Learned estimates of DFT results (not calculations).

Calculations on the SiGe (Ge content 40.625%)/In0.5Al0.3125Ga0.1875P interface, coherently strained to (001)-oriented Si0.5625Ge0.4375 with ML-HSE06 with spin–orbit coupling (remark: this method failed a lab check) yield a band offset CBM(In0.5Al0.3125Ga0.1875P) − CBM(Si0.59375Ge0.40625) of 0.29 eV.

Calculations on the InGaN (In content 18.75%)/InAlN (In content 25%) interface, coherently strained to (0001)-oriented AlN with ML-HSE06 with spin–orbit coupling (remark: this method failed a lab check) yield a band offset CBM(In0.25Al0.75N) − CBM(In0.1875Ga0.8125N) of 0.55 eV.